Estimates, from a fitted model

# ML-estimated dielectric constant; ML-estimated thermal conductivity [W/(cm K)]; ML-estimated energy of formation [eV/at.]
Sr3Ta2BeO9: 25.3 0.0255 -3.3
Sr6TiMo3O14: 22.9 0.0214 -2.9
AsOF3: 4.53 0.0214 -2.0
Er2Ta2O7: 22.9 0.0277 -3.5
Ca2ZnGe5Te10: 24.6 0.0067 -0.52
LiBTe2O8 (C2/c, no. 15): 8.8 0.0444 -1.6
Sm2SnS3O2: 19.2 0.0168 -2.3
NiY1.79Al0.21O4: 15.7 0.0320 -3.1
K3Ca2TaO6: 12.1 0.0208 -2.8
LiBSb2O7: 10.5 0.0408 -2.0
Na2Te0.8W0.2O4 (P21/c, no. 14): 9.3 0.0220 -1.8
Al3BO6: 6.7 0.071 -3.3
CaCo4H4Br2Cl2O: 7.1 0.0180 -0.9
MgNd2SnO6 (P21/c, no. 14): 17.6 0.0364 -3.1
Ba4Ir3S10: 14.6 0.0150 -1.3
Tl2PdBr4: 11.5 0.0066 -0.76
Ba2HoNbCe0.0153Pr0.0027O6.036: 39.7 0.0290 -3.4
K2Rb4Ti2Si3O13: 9.8 0.0164 -2.8
Ba2CaGe2S7: 10.4 0.0096 -1.5
NaFeTe2Se6 (Pbca, no. 61): 19.4 0.0086 -0.30
Sr2BaTeO6: 14.4 0.0153 -2.6
Nd2AlCoO6: 18.4 0.0396 -3.1
Sr4PdO6: 13.0 0.0215 -2.5
Ca3.96Sr0.04OCl6: 8.7 0.0160 -2.9
CsS(NO3)K2 (P63/mmc): 6.9 0.0077 -1.6
Cs3CO3 (C2/m): 8.1 0.0071 -1.7
Ta0.63Nb0.37AgO3: 397 0.0197 -2.2
Sr7HfY6O18: 18.6 0.0166 -3.6
Ca4HfMo2O12: 14.5 0.0160 -3.0
Sr8Nb2Ga2Sb2O21: 21.2 0.0139 -2.9
Pb0.39Cd0.61F2: 14.1 0.0137 -2.4
Sr5S2Ru2O15 (P-3m1, no. 164): 12.9 0.0203 -2.4